ML-r²SCAN gives the (104) Mn₁₃C₂ surface in P1̄, triclinic an E_surf of 1.71 J/m2. ML-r²SCAN predicts that the (213̄0) SrPt₃Zn₂ surface in P6/mmm, hexagonal has an E_surf of 1.43 J/m2. ML-r²SCAN predicts that the (101̄1) W₂ReC₃ surface in R32, rhombohedral has an E_surf of 3.70 J/m2. ML-r2SCAN+rVV10 gives the (001) surface of La2SbO2 in I4/mmm an E_surf of 1.11 J/m2. ML-r²SCAN predicts that the (010) surface of Ca2NdTaO6 in Pc has an E_surf of 1.27 J/m2. ML-r²SCAN gives the (001) Gd₃Co₂In₄ surface in C2/m, monoclinic an E_surf of 1.01 J/m2. ML-r²SCAN predicts that the (001) surface of LaLuS3 in Pnma has an E_surf of 0.81 J/m2. ML-r2SCAN+rVV10 gives the (201̄) Na₂Sr₃PaS₆ surface in C2/m, monoclinic an E_surf of 0.66 J/m2. ML-r²SCAN gives the (101̄0) NaThGa₄ surface in P6₃mc, hexagonal an E_surf of 0.95 J/m2. ML-r²SCAN predicts that the (101̄4) YBiIn₂(BO₃)₄ surface in R3̄, rhombohedral has an E_surf of 0.80 J/m2. ML-r²SCAN gives the (010) surface of Mg3Ta2O8 in C2/c an E_surf of 0.95 J/m2. ML-r²SCAN gives the (110) surface of K2ZnSe2 in Ibam an E_surf of 0.26 J/m2.